# Neural-network predictions for possibly hypothetical materials (not calculations)

| compound | theory | remark | energy of formation (E_form) [eV/atom] |
|---|---|---|---|
| amorphous As0.09Sb0.18Te0.63Se0.1 | ML-r²SCAN+D3 | a learned potential made the glass | 0.0 |
| amorphous Al0.4La0.36Si0.24O1.62 | ML-DFT-r2SCAN | a learned potential made the glass | -3.3 |
| amorphous Se63Ta37 oxide | ML-DFT-r2SCAN | a learned potential made the glass | -2.0 |
| amorphous SiTaMgScOxNy (Si:Ta:Mg:Sc = 45:34:11:10, O:N = 69:31) | ML-DFT-r2SCAN | a learned potential made the glass | -2.3 |
| amorphous Si0.43Al0.31Ta0.26O1.975 | ML-DFT-r2SCAN | a learned potential made the glass | -3.0 |
| amorphous Ge0.94Sc0.06O1.97 | ML-DFT-r2SCAN | a learned potential made the glass | -2.2 |
| amorphous Ge0.29Si0.04Sb0.19Te0.48 | ML-r²SCAN+D3 | a learned potential made the glass | 0.1 |
| amorphous Ge0.08Si0.11Sb0.36Te0.13S0.32 | ML-r²SCAN+D3 | a learned potential made the glass | -0.2 |
| amorphous Ge17Si13As6Se52Te12 | ML-r²SCAN+D3 | a learned potential made the glass | -0.2 |
| amorphous Sb15As10Te75 | ML-r²SCAN+D3 | a learned potential made the glass | 0.1 |
| amorphous Si71Al29 oxynitride with 9% N | ML-DFT-r2SCAN | a learned potential made the glass | -2.7 |
| amorphous LaSiMgScOxNy (La:Si:Mg:Sc = 40:35:20:5, O:N = 77:23) | ML-DFT-r2SCAN | a learned potential made the glass | -2.8 |